Surrogate-model predictions

wurtzite GaN, Mo_Ga-Te_N pair
functional: surrogate HSE06
remark: shallow levels aren't counted
ε(+2/+1) − E_V: 1.81 eV